Properties predicted by machine learning for real and hypothetical materials.

ML-r2SCAN+rVV10 predicts that Ge₂₅Sn₃₉S₃₆ glass (remark: a learned potential made the glass) has a dens. of 4.8 g/cm³.